Machine-learning estimates, not calculations

ML-estimated r2SCAN+rVV10 run on K(100) grown on Be(0001) finished: work of separation = 0.93 J/m²
ML-estimated r2SCAN+rVV10 run on tetragonal HfO₂(001) grown on MgCN₂(011̄2) finished: work of separation = 0.91 J/m²
ML-estimated r2SCAN+rVV10 run on Zr₂Ni(101) grown on YIr₂(110) finished: work of separation = 4.8 J/m²
ML-estimated r2SCAN+rVV10 run on FeCo(110) grown on SrF₂(111) (remark: this method failed a lab check: work of separation) finished: work of separation = 0.56 J/m²
ML-estimated r2SCAN+rVV10 run on Rh(100) grown on Cs₂TeCl₆(100) (remark: this method failed a lab check: work of separation) finished: work of separation = 0.43 J/m²
ML-estimated r2SCAN+rVV10 run on TaMoN(001) grown on HfTe₃(001) finished: work of separation = 1.4 J/m²
ML-estimated r2SCAN+rVV10 run on Fd-3m LuRh2(100) on Pnma HfSi(110) finished: work of separation = 3.78 J/m²
ML-estimated r2SCAN+rVV10 run on Be(0001)/Sr-terminated SrZrO₃(101) interface (remark: this method failed a lab check: a work of adhesion's change between two substrates) finished: work of separation = 0.97 J/m²
ML-estimated r2SCAN+rVV10 run on Mo₅Si₃(110) grown on Pt(111) finished: work of separation = 5.09 J/m²
ML-estimated r2SCAN+rVV10 run on TiSi(001) grown on Sn(100) finished: work of separation = 1.71 J/m²
ML-estimated r2SCAN+rVV10 run on trigonal GeO₂(101̄0) grown on Ca₂SnO₄(010) finished: work of separation = 2.62 J/m²
ML-estimated r2SCAN+rVV10 run on TaNi₂(001) grown on InBi(001) finished: work of separation = 2.35 J/m²
ML-estimated r2SCAN+rVV10 run on Ti₂AlC(0001) grown on BaS(100) (remark: this method failed a lab check: work of separation) finished: work of separation = 1.4 J/m²
ML-estimated r2SCAN+rVV10 run on Ru(101̄0) grown on Nb₅Se₄(100) finished: work of separation = 2.65 J/m²
ML-estimated r2SCAN+rVV10 run on P4/nmm PbClF(001) on I-42d MgGeAs2(100) finished: work of separation = 0.52 J/m²
ML-estimated r2SCAN+rVV10 run on tetragonal ZrO₂(001) grown on trigonal SiO₂(011̄1) finished: work of separation = 2.12 J/m²
ML-estimated r2SCAN+rVV10 run on Pm-3m BaNbO3(110) on C2/c ZrMo2O8(001) (remark: this method failed a lab check: work of separation) finished: work of separation = 1.99 J/m²
ML-estimated r2SCAN+rVV10 run on TaIr₃(110) grown on rhombohedral LaAlO₃(112̄0) (remark: this method failed a lab check: work of separation) finished: work of separation = 2.3 J/m²
ML-estimated r2SCAN+rVV10 run on VRh₃(100) grown on Sr₃Ti₂O₇(001) (remark: this method failed a lab check: work of separation) finished: work of separation = 2.05 J/m²
ML-estimated r2SCAN+rVV10 run on Ni₃B(010) grown on Ni(110) finished: work of separation = 4.64 J/m²
ML-estimated r2SCAN+rVV10 run on Fm-3m VH2(111) on P63/mmc Ru(10-11) finished: work of separation = 4.28 J/m²
ML-estimated r2SCAN+rVV10 run on P21/m Nb2Se3(10-1) on P-4m2 InGaP2(112) [zincblende (110)] (remark: this method failed a lab check: work of separation) finished: work of separation = 0.36 J/m²
ML-estimated r2SCAN+rVV10 run on Ti₃Al(0001) grown on LiZn(111) finished: work of separation = 2.1 J/m²
ML-estimated r2SCAN+rVV10 run on NiAs(101̄1) grown on Au(110) finished: work of separation = 2.19 J/m²